Properties predicted by machine learning for possibly hypothetical materials.

We ran ML-DFT-HSE06 on the (10-1) face of monoclinic La2ScCoO6 (P21/c) (from the bulk band edges) and found that its valence band maximum below the vacuum level is 6.58 eV.
When the (0001) face of trigonal CsRb2Se4S2 (P32) (from the bulk band edges) is calculated with ML-DFT-HSE06, the valence band maximum below the vacuum level is 4.06 eV.
We ran ML-DFT-r2SCAN on the (10-14) face of rhombohedral ScCoO3 (R-3c) (from the bulk band edges) and found that its valence band maximum below the vacuum level is 6.52 eV.
We ran ML-DFT-HSE06 on the (031) face of monoclinic C16H17N (P21) (from the bulk band edges) and found that its valence band maximum below the vacuum level is 5.78 eV.
When the (101) face of monoclinic Sr3Ga2P4 (C2/c) (from the bulk band edges) is calculated with ML-DFT-r2SCAN, the valence band maximum below the vacuum level is 3.68 eV.
We ran ML-DFT-HSE06 on the (10-14) surface of NaBa3RuO6 (R-3c) (from the bulk band edges) and found that its valence band maximum below the vacuum level is 4.12 eV.
We ran ML-DFT-HSE06 on the (21-30) face of hexagonal Li5BiTe (P63/mmc) (from the bulk band edges) and found that its valence band maximum below the vacuum level is 3.60 eV.
We ran ML-DFT-r2SCAN on the (131) surface of YInHfS4 (Cmcm) (from the bulk band edges) and found that its valence band maximum below the vacuum level is 5.14 eV.
When the (110) face of zircon (ZrSiO4) (from the bulk band edges) is calculated with ML-DFT-r2SCAN, the valence band maximum below the vacuum level is 8.44 eV.
We ran ML-r2SCAN+U on the (110) face of orthorhombic Mg3Fe2O7 (Cmc21) (from the bulk band edges) and found that its valence band maximum below the vacuum level is 6.28 eV.
When the (102) face of tetragonal MgZnAsF (P4/nmm) (from the bulk band edges) is calculated with ML-DFT-r2SCAN, the valence band maximum below the vacuum level is 4.29 eV.
We ran ML-r2SCAN+rVV10 on the (100) surface of BaAg4S3 (P4/mmm) (from the bulk band edges) and found that its valence band maximum below the vacuum level is 4.95 eV.
We ran ML-r2SCAN+rVV10 on the (111) face of monoclinic AgCuZrSe3 (P21/m) (from the bulk band edges) and found that its valence band maximum below the vacuum level is 5.15 eV.
We ran ML-DFT-r2SCAN on the (1-10) face of triclinic Cs4B9S9 (P-1) (from the bulk band edges) and found that its valence band maximum below the vacuum level is 4.94 eV.
We ran ML-DFT-r2SCAN on the (11-1) face of monoclinic YBrSi2O8 (C2/m) (from the bulk band edges) and found that its valence band maximum below the vacuum level is 7.76 eV.
When the (11-1) face of monoclinic Sr2Pt3O8 (C2/m) (from the bulk band edges) is calculated with ML-DFT-HSE06, the valence band maximum below the vacuum level is 5.55 eV.